Surrogate-model predictions

Q: What does ML-predicted hybrid DFT (HSE06) give for a nearest-neighbor Cu_i–Li_i pair in monoclinic hafnium(IV) oxide in P2_1/c, no. 14?
A: The binding energy of the complex (positive if bound) for neutral defects is 1.39 eV.

Task: estimate the ML-estimated hybrid DFT (HSE06) result for a nearest-neighbor Al_Ga–O_i pair in gallium mononitride.
Answer: binding energy of the complex (positive if bound) for EF at the CBM 0.28 eV

Task: estimate the ML-hybrid DFT (HSE06) result for a nearest-neighbor W_Al–V_O pair in θ-aluminum(III) oxide in C2/m, no. 12.
Answer: binding energy of the complex (positive if bound) for (W_Al–V_O)^{+2} from W_Al^{+1} + V_O^{+1} 1.01 eV